A fitted model's guesses for known or invented materials

InTaS<sub>4</sub> (Pnc2); ML-r2SCAN; static dielectric constant κ: 31.9
Rb2NiFe(CN)6 (Pm); ML-r2SCAN and HSE06; static dielectric constant κ: 5.63
Sr<sub>2</sub>CdAs<sub>2</sub> (Cmc2<sub>1</sub>); ML-r2SCAN and r2SCAN+rVV10; static dielectric constant κ: 15.8
W<sub>6</sub>B<sub>2</sub>Se<sub>6</sub>S<sub>9</sub> (P31m); ML-r2SCAN+rVV10 and PBEsol+U; static dielectric constant κ: 10.7
Zn2PdO4 (P4122); ML-r2SCAN, with HSE06's ε∞; static dielectric constant κ: 10.7
GeB<sub>2</sub>Bi<sub>4</sub>O<sub>11</sub> (C2); ML-HSE06; static dielectric constant κ: 28.7
AlNi<sub>11</sub>BiMo<sub>3</sub>O<sub>24</sub> (Pnma); ML-HSE06; static dielectric constant κ: 10.2
lanthanum(III) oxide (P31c); ML-r2SCAN; static dielectric constant κ: 26.6
La3YTi2O10 (P1); ML-r2SCAN; static dielectric constant κ: 39.3
Rb<sub>6</sub>PdGe<sub>2</sub>S<sub>8</sub> (P1); ML-r2SCAN; static dielectric constant κ: 7.3
WTh<sub>3</sub>Se<sub>4</sub>S<sub>4</sub> (P3m1); ML-r2SCAN and r2SCAN+rVV10; static dielectric constant κ: 14.8
La<sub>2</sub>HPO<sub>2</sub> (Cmcm); ML-r2SCAN and r2SCAN+rVV10; static dielectric constant κ: 19.4
KCdI3 (Pnma); ML-r2SCAN and r2SCAN+rVV10; static dielectric constant κ: 9.0
K<sub>6</sub>Ba<sub>2</sub>Pa<sub>2</sub>TeO<sub>13</sub> (Cmce); ML-r2SCAN; static dielectric constant κ: 14.0
Lu4Se3S3O24 (P-1); ML-r2SCAN; static dielectric constant κ: 7.0
Ba4SrSn5O15 (P4/mmm); ML-r2SCAN; static dielectric constant κ: 22.6